Estimated by a model fitted to DFT

ML-predicted r2SCAN+rVV10 run on CuPd (110) bonded to titanium disilicide (010) (C49 type) (remark: this method has passed no lab check, and failed one on pairs that react) finished: work of separation = 3.7 J/m^2
ML-predicted r2SCAN+rVV10 run on NdCd (110) grown on titanium monoxide (20-1) finished: work of separation = 1.95 J/m^2
ML-predicted r2SCAN+rVV10 run on Ru7B3 (10-10) grown on barium iodide (001) (remark: this method failed a lab check: work of separation) finished: work of separation = 1.13 J/m^2
ML-predicted r2SCAN+rVV10 run on gallium (010) bonded to BaO-terminated cubic perovskite-structured barium titanate (001) (remark: this method failed a lab check: a work of adhesion's change between two substrates) finished: work of separation = 0.59 J/m^2
ML-predicted r2SCAN+rVV10 run on Sc5Ge3 (0001) grown on diplatinum silicide (101) finished: work of separation = 3.27 J/m^2
ML-predicted r2SCAN+rVV10 run on Immm CsS(011) on P-3m1 MgBe2N2(10-11) finished: work of separation = 0.26 J/m^2
ML-predicted r2SCAN+rVV10 run on lithium cobalt oxide (0001) grown on RbTbSe2 (10-14) finished: work of separation = 0.86 J/m^2
ML-predicted r2SCAN+rVV10 run on rock-salt niobium nitride (100) grown on cubic lanthanum (100) finished: work of separation = 2.12 J/m^2
ML-predicted r2SCAN+rVV10 run on dititanium carbide (110) grown on aluminum (110) finished: work of separation = 3.91 J/m^2
ML-predicted r2SCAN+rVV10 run on zirconium monosulfide (001) grown on copper zinc germanium sulfide (001) (remark: this method failed a lab check: work of separation) finished: work of separation = 1.09 J/m^2
ML-predicted r2SCAN+rVV10 run on palladium monogermanide (011) grown on yttrium phosphate (100) (remark: this method failed a lab check: work of separation) finished: work of separation = 0.49 J/m^2
ML-predicted r2SCAN+rVV10 run on scandium dodecaboride (111) grown on indium antimonide (111)A (remark: this method failed a lab check: work of separation) finished: work of separation = 1.79 J/m^2
ML-predicted r2SCAN+rVV10 run on Fd-3m YNi2(110) on Pm-3m Sr3BiN(110) (remark: this method failed a lab check: work of separation) finished: work of separation = 2.01 J/m^2
ML-predicted r2SCAN+rVV10 run on lutetium (10-11) grown on tantalum triselenide (001) finished: work of separation = 2.83 J/m^2
ML-predicted r2SCAN+rVV10 run on Fm-3m Rh(100) on I4/mmm MoSi2(101) finished: work of separation = 5.11 J/m^2
ML-predicted r2SCAN+rVV10 run on antimony (01-15) grown on molybdenum diphosphide (010) finished: work of separation = 0.66 J/m^2
ML-predicted r2SCAN+rVV10 run on SRO (010) grown on Cu6Sn5 (001) finished: work of separation = 1.71 J/m^2
ML-predicted r2SCAN+rVV10 run on rhodium (111) grown on LaNi2 (100) finished: work of separation = 3.86 J/m^2
ML-predicted r2SCAN+rVV10 run on neodymium oxyselenide (01-11) grown on iron diarsenide (010) finished: work of separation = 0.61 J/m^2
ML-predicted r2SCAN+rVV10 run on Nb5B6 (010) grown on molybdenum (110) finished: work of separation = 4.84 J/m^2
ML-predicted r2SCAN+rVV10 run on I4/mcm TiSb2(101) on Fm-3m CaF2(111) (remark: this method failed a lab check: work of separation) finished: work of separation = 0.68 J/m^2
ML-predicted r2SCAN+rVV10 run on Al3Sc (111) bonded to fluorite-structured lead fluoride (110) (remark: this method failed a lab check: a work of adhesion's change between two substrates) finished: work of separation = 0.92 J/m^2
ML-predicted r2SCAN+rVV10 run on ZrNi3 (10-11) grown on rhodium silicide (110) finished: work of separation = 4.19 J/m^2
ML-predicted r2SCAN+rVV10 run on dinickel silicide (101) grown on nickel fluoride (110) (remark: this method failed a lab check: work of separation) finished: work of separation = 1.06 J/m^2
ML-predicted r2SCAN+rVV10 run on magnesium germanium phosphide (100) grown on potassium iodide (100) finished: work of separation = 0.3 J/m^2
ML-predicted r2SCAN+rVV10 run on silicon (111) grown on monoclinic hafnium oxide (10-1) finished: work of separation = 1.78 J/m^2
ML-predicted r2SCAN+rVV10 run on Pmmn Ag3Sn(100) on P63/mmc Ti3SiC2(0001) finished: work of separation = 3.62 J/m^2
ML-predicted r2SCAN+rVV10 run on t-ZrO2 (100) grown on rubidium hydride (110) finished: work of separation = 0.95 J/m^2
ML-predicted r2SCAN+rVV10 run on strontium orthovanadate (01-15) grown on MgMoN2 (10-10) finished: work of separation = 1.25 J/m^2
ML-predicted r2SCAN+rVV10 run on Ru2B3 (10-11) grown on AlTi4N3 (0001) finished: work of separation = 5.77 J/m^2
ML-predicted r2SCAN+rVV10 run on lithium (111) grown on LaNi2 (111) finished: work of separation = 1.66 J/m^2
ML-predicted r2SCAN+rVV10 run on molybdenum monoboride (001) grown on K2PtS2 (001) (remark: this method failed a lab check: work of separation) finished: work of separation = 0.5 J/m^2